Estimated by a model fitted to DFT

Within ML-predicted r²SCAN+rVV10, I41/a SrWO4(112) on P41212 TeO2(110) is found to have an ideal work of separation (W_sep) of 0.6 J m⁻².
β-W(110)/hexagonal CdS(11-20) was studied in ML-predicted r²SCAN+rVV10 (remark: this method failed a lab check: work of separation), where its ideal work of separation (W_sep) equals 2.3 J m⁻².
trigonal Sb2Te(0001)/trigonal Ho2O2Se(0001) was studied in ML-predicted r²SCAN+rVV10 (remark: this method failed a lab check: work of separation), where its ideal work of separation (W_sep) equals 0.3 J m⁻².
tetragonal CuAl2(101)/orthorhombic RuGa2(111) was studied in ML-predicted r²SCAN+rVV10 (remark: this method failed a lab check: work of separation), where its ideal work of separation (W_sep) equals 3 J m⁻².